Output of a DFT surrogate (not simulated directly):

Calculations on monolayer α-In2Se3 (octahedral In down) on Sn(101) with ML-r2SCAN+rVV10 with HSE06 band edges (remark: this method failed a lab check) yield a Schottky barrier to the conduction band of -0.5 eV.
With ML-r2SCAN+rVV10 with HSE06 band edges, we obtain for monolayer WS2 on ZrSiSe (remark: this method failed a lab check) a Schottky barrier to the conduction band of 1.2 eV.
Calculations on ML MoTe2 in contact with Zr(10-10) with ML-r2SCAN+rVV10 with HSE06 band edges (remark: this method failed a lab check) yield a Schottky barrier to the conduction band of 0.7 eV.
With ML-r2SCAN+rVV10 with HSE06 band edges, we obtain for ML PtS2 in contact with Ta(111) (remark: this method failed a lab check) a Schottky barrier to the conduction band of 2.1 eV.
With ML-r2SCAN+rVV10 with HSE06 band edges, we obtain for ML MoSSe (S side down) in contact with NbSe2 (remark: this method failed a lab check) a Schottky barrier to the conduction band of 1.2 eV.
With ML-r2SCAN+rVV10 with HSE06 band edges, we obtain for ML WS2 in contact with As(0001) (remark: this method failed a lab check) a Schottky barrier to the conduction band of 0.5 eV.
With ML-r2SCAN+rVV10 with HSE06 band edges, we obtain for ML PdS2 in contact with TiSe2 (remark: this method failed a lab check) a Schottky barrier to the conduction band of 1.3 eV.
With ML-r2SCAN+rVV10 with HSE06 band edges, we obtain for ML WSSe (Se side down) in contact with Au(111) (remark: this method failed a lab check) a Schottky barrier to the conduction band of 1.2 eV.
Calculations on ML WSe2 in contact with In(001) with ML-r2SCAN+rVV10 with HSE06 band edges (remark: this method failed a lab check) yield a Schottky barrier to the conduction band of 0.7 eV.
Calculations on monolayer Bi2Se3 on Ti(0001) with ML-r2SCAN+rVV10 with HSE06 band edges (remark: this method failed a lab check) yield a Schottky barrier to the conduction band of -0.4 eV.
Calculations on monolayer Bi2Te3 on Pt3Sn(111) with ML-r2SCAN+rVV10 with HSE06 band edges (remark: this method failed a lab check) yield a Schottky barrier to the conduction band of -0.5 eV.
With ML-r2SCAN+rVV10 with HSE06 band edges, we obtain for ML PtSe2 in contact with Ru(11-20) (remark: this method failed a lab check) a Schottky barrier to the conduction band of 1.5 eV.
With ML-r2SCAN+rVV10 with HSE06 band edges, we obtain for ML GeS in contact with Al(110) (remark: this method failed a lab check) a Schottky barrier to the conduction band of 0.9 eV.
Calculations on ML MoSSe (Se side down) in contact with RuAl(110) with ML-r2SCAN+rVV10 with HSE06 band edges (remark: this method failed a lab check) yield a Schottky barrier to the conduction band of 0.9 eV.
Calculations on monolayer GeS on Cr(100) with ML-r2SCAN+rVV10 with HSE06 band edges (remark: this method failed a lab check) yield a Schottky barrier to the conduction band of 1.1 eV.
Calculations on monolayer ZrSe2 on Co(10-10) with ML-r2SCAN+rVV10 with HSE06 band edges (remark: this method failed a lab check) yield a Schottky barrier to the conduction band of 0.3 eV.
Calculations on monolayer α-In2Se3 (octahedral In down) on Sb(01-12) with ML-r2SCAN+rVV10 with HSE06 band edges (remark: this method failed a lab check) yield a Schottky barrier to the conduction band of -0.4 eV.
Calculations on ML SnS2 in contact with Ti2CCl2 with ML-r2SCAN+rVV10 with HSE06 band edges (remark: this method failed a lab check) yield a Schottky barrier to the conduction band of 0.3 eV.
Calculations on ML WS2 in contact with HfTe2 with ML-r2SCAN+rVV10 with HSE06 band edges (remark: this method failed a lab check) yield a Schottky barrier to the conduction band of 1.1 eV.
Calculations on ML antimonene in contact with CoSi2(111) with ML-r2SCAN+rVV10 with HSE06 band edges (remark: this method failed a lab check) yield a Schottky barrier to the conduction band of 1.0 eV.
Calculations on ML SnS2 in contact with Ag(111) with ML-r2SCAN+rVV10 with HSE06 band edges (remark: this method failed a lab check) yield a Schottky barrier to the conduction band of 0.1 eV.
Calculations on ML SnO in contact with Sb(0001) with ML-r2SCAN+rVV10 with HSE06 band edges (remark: this method failed a lab check) yield a Schottky barrier to the conduction band of 1.9 eV.
Calculations on ML Bi2Te3 in contact with Sn(100) with ML-r2SCAN+rVV10 with HSE06 band edges (remark: this method failed a lab check) yield a Schottky barrier to the conduction band of -0.6 eV.
Calculations on ML MoS2 in contact with W(110) with ML-r2SCAN+rVV10 with HSE06 band edges (remark: this method failed a lab check) yield a Schottky barrier to the conduction band of 0.8 eV.
Calculations on monolayer GaTe on TiTe2 with ML-r2SCAN+rVV10 with HSE06 band edges (remark: this method failed a lab check) yield a Schottky barrier to the conduction band of 1.3 eV.
Calculations on ML WSSe (Se side down) in contact with Y(10-10) with ML-r2SCAN+rVV10 with HSE06 band edges (remark: this method failed a lab check) yield a Schottky barrier to the conduction band of 0.7 eV.
With ML-r2SCAN+rVV10 with HSE06 band edges, we obtain for ML phosphorene in contact with Pt(100) (remark: this method failed a lab check) a Schottky barrier to the conduction band of 0.3 eV.
Calculations on ML antimonene in contact with Zn(10-10) with ML-r2SCAN+rVV10 with HSE06 band edges (remark: this method failed a lab check) yield a Schottky barrier to the conduction band of 0.8 eV.
With ML-r2SCAN+rVV10 with HSE06 band edges, we obtain for monolayer ZrSe2 on Cu3Au(111) (remark: this method failed a lab check) a Schottky barrier to the conduction band of 0.2 eV.
Calculations on ML GeSe in contact with Bi(0001) with ML-r2SCAN+rVV10 with HSE06 band edges (remark: this method failed a lab check) yield a Schottky barrier to the conduction band of 1.0 eV.
Calculations on monolayer MoSSe (Se side down) on Nb(110) with ML-r2SCAN+rVV10 with HSE06 band edges (remark: this method failed a lab check) yield a Schottky barrier to the conduction band of 0.9 eV.
With ML-r2SCAN+rVV10 with HSE06 band edges, we obtain for ML Bi2Se3 in contact with NiTe2 (remark: this method failed a lab check) a Schottky barrier to the conduction band of -0.6 eV.